{"formula": "TiSi2(010) (Cmcm)/Sr3As4(010) interface", "xc": "ML-r²SCAN+rVV10 with HSE06 band edges", "remark": "this method failed a lab check", "n-type Schottky barrier [eV]": 0.4}
{"formula": "Nb2Se3(10-1)/MgO(100) interface", "xc": "ML-r²SCAN+rVV10 with HSE06 band edges", "remark": "this method failed a lab check", "n-type Schottky barrier [eV]": 4.9}
{"formula": "Co2MnSi(110)/BaZnOS(010) interface", "xc": "ML-r²SCAN+rVV10 with HSE06 band edges", "remark": "this method failed a lab check", "n-type Schottky barrier [eV]": 0.7}
{"formula": "Mo(111)/Ar(100) interface", "xc": "ML-r²SCAN+rVV10 with HSE06 band edges", "remark": "this method failed a lab check", "n-type Schottky barrier [eV]": 2.8}
{"formula": "Im-3m Na(110) on P4/nmm PrOBr(001)", "xc": "ML-r²SCAN+rVV10 with HSE06 band edges", "remark": "this method failed a lab check; 4f levels left out", "n-type Schottky barrier [eV]": 0.6}
{"formula": "Pm-3m FeRh(100) on Fm-3m Rb2O(111)", "xc": "ML-r²SCAN+rVV10 with HSE06 band edges", "remark": "this method failed a lab check", "n-type Schottky barrier [eV]": 1.9}
{"formula": "CuAl(10-1)/CaTiO3(001) interface", "xc": "ML-r²SCAN+rVV10 with HSE06 band edges", "remark": "this method failed a lab check", "n-type Schottky barrier [eV]": 0.2}
{"formula": "CoSi(100)/AlGaN2(100) [wurtzite (11-20)] interface", "xc": "ML-r²SCAN+rVV10 with HSE06 band edges", "remark": "this method failed a lab check", "n-type Schottky barrier [eV]": 1.9}
{"formula": "YSe(100)/CaSe(100) interface", "xc": "ML-r²SCAN+rVV10 with HSE06 band edges", "remark": "this method failed a lab check", "n-type Schottky barrier [eV]": 0.3}
{"formula": "R-3m SrSn2As2(0001) on P-3m1 Pr2O3(01-11)", "xc": "ML-r²SCAN+rVV10 with HSE06 band edges", "remark": "this method failed a lab check; 4f levels left out", "n-type Schottky barrier [eV]": 2.3}
{"formula": "Zr2InN(0001)/RbBr(100) interface", "xc": "ML-r²SCAN+rVV10 with HSE06 band edges", "remark": "this method failed a lab check", "n-type Schottky barrier [eV]": 0.7}
{"formula": "TaP(101)/MgPSe3(0001) interface", "xc": "ML-r²SCAN+rVV10 with HSE06 band edges", "remark": "this method failed a lab check", "n-type Schottky barrier [eV]": 1.5}
{"formula": "V5Si3(100)/FeSe2(010) interface", "xc": "ML-r²SCAN+rVV10 with HSE06 band edges", "remark": "this method failed a lab check", "n-type Schottky barrier [eV]": 1.1}
{"formula": "Cmcm V2B3(010) on P-62m CaAgP(10-10)", "xc": "ML-r²SCAN+rVV10 with HSE06 band edges", "remark": "this method failed a lab check", "n-type Schottky barrier [eV]": -0.1}
{"formula": "TiIr3(100)/ZnTe(100) interface, lattice match 2", "xc": "ML-r²SCAN+rVV10 with HSE06 band edges", "remark": "this method failed a lab check", "n-type Schottky barrier [eV]": 1.7}
{"formula": "TiAl(101)/InSe(0001) (P-6m2) interface", "xc": "ML-r²SCAN+rVV10 with HSE06 band edges", "remark": "this method failed a lab check", "n-type Schottky barrier [eV]": 0.5}
{"formula": "P42/mnm CrO2(100) on R-3 CaPtF6(01-12)", "xc": "ML-r²SCAN+rVV10 with HSE06 band edges", "remark": "this method failed a lab check", "n-type Schottky barrier [eV]": 2.2}
{"formula": "Cmcm TiSi2(001) on P3121 GaPO4(0001)", "xc": "ML-r²SCAN+rVV10 with HSE06 band edges", "remark": "this method failed a lab check", "n-type Schottky barrier [eV]": 2.0}
{"formula": "tetragonal MoO2(100)/SiS2(100) interface", "xc": "ML-r²SCAN+rVV10 with HSE06 band edges", "remark": "this method failed a lab check", "n-type Schottky barrier [eV]": 2.9}
{"formula": "V5Si3(100)/Ca4P2O(001) interface", "xc": "ML-r²SCAN+rVV10 with HSE06 band edges", "remark": "this method failed a lab check", "n-type Schottky barrier [eV]": 0.3}
{"formula": "Ni3Sn4(100)/Sr2ZnN2(110) interface", "xc": "ML-r²SCAN+rVV10 with HSE06 band edges", "remark": "this method failed a lab check", "n-type Schottky barrier [eV]": 0.3}
{"formula": "LaPd3(111)/AlN(10-10) interface, lattice match 2", "xc": "ML-r²SCAN+rVV10 with HSE06 band edges", "remark": "this method failed a lab check", "n-type Schottky barrier [eV]": 3.1}
{"formula": "MnPt(101)/WS2(0001) interface", "xc": "ML-r²SCAN+rVV10 with HSE06 band edges", "remark": "this method failed a lab check", "n-type Schottky barrier [eV]": 0.6}
{"formula": "Pt(111)/CaZnF4(001) interface", "xc": "ML-r²SCAN+rVV10 with HSE06 band edges", "remark": "this method failed a lab check", "n-type Schottky barrier [eV]": 2.9}
{"formula": "TiIr3(100)/KNdS2(0001) interface", "xc": "ML-r²SCAN+rVV10 with HSE06 band edges", "remark": "this method failed a lab check; 4f levels left out", "n-type Schottky barrier [eV]": 2.8}
{"formula": "Fm-3m Pt(111) on Pnma LaYO3(110)", "xc": "ML-r²SCAN+rVV10 with HSE06 band edges", "remark": "this method failed a lab check", "n-type Schottky barrier [eV]": 3.9}
{"formula": "P6/mmm LaGa2(10-12) on I4/mmm La2O2Te(101)", "xc": "ML-r²SCAN+rVV10 with HSE06 band edges", "remark": "this method failed a lab check", "n-type Schottky barrier [eV]": 0.8}
{"formula": "Hf(10-11)/Ar(100) interface", "xc": "ML-r²SCAN+rVV10 with HSE06 band edges", "remark": "this method failed a lab check", "n-type Schottky barrier [eV]": 3.2}
{"formula": "Ag(100)/Mg2Sn(110) interface", "xc": "ML-r²SCAN+rVV10 with HSE06 band edges", "remark": "this method failed a lab check", "n-type Schottky barrier [eV]": 0.1}
{"formula": "SrTl(110)/AgLaOS(001) interface", "xc": "ML-r²SCAN+rVV10 with HSE06 band edges", "remark": "this method failed a lab check", "n-type Schottky barrier [eV]": 0.7}
{"formula": "PdTe2(0001)/Ag3AsS4(110) interface", "xc": "ML-r²SCAN+rVV10 with HSE06 band edges", "remark": "this method failed a lab check", "n-type Schottky barrier [eV]": 0.7}
{"formula": "Im-3m W(110) on R-3m Bi2GeTe4(0001)", "xc": "ML-r²SCAN+rVV10 with HSE06 band edges", "remark": "this method failed a lab check", "n-type Schottky barrier [eV]": -0.3}